Estimated by a model fitted to DFT

| crystal | method | remark | work of separation [J/m²] |
|---|---|---|---|
| cubic ZnTe(110)/orthorhombic NaMgF₃(001) | ML-predicted r²SCAN+rVV10 | - | 0.3 |
| tetragonal Ti₅Si₄(101)/tetragonal Ti₅Se₄(110) | ML-predicted r²SCAN+rVV10 | - | 1.6 |
| hexagonal Ti(0001)/tetragonal SrHCl(001) | ML-predicted r²SCAN+rVV10 | this method failed a lab check: work of separation | 0.7 |
| cubic InTe(111)/tetragonal Hf₅Te₄(110) | ML-predicted r²SCAN+rVV10 | - | 0.8 |
| W(111) (Im3̄m)/cubic LaN(100) | ML-predicted r²SCAN+rVV10 | this method failed a lab check: work of separation | 2.9 |
| tetragonal YPO₄(110)/tetragonal ZrSiO₄(110) | ML-predicted r²SCAN+rVV10 | - | 1.2 |
| cubic YPd₃(100)/tetragonal InGaSb₂(001) [zincblende (100)] | ML-predicted r²SCAN+rVV10 | this method failed a lab check: work of separation | 2.3 |
| tetragonal Ta₄N₅(001)/cubic MgAg(110) | ML-predicted r²SCAN+rVV10 | - | 1.7 |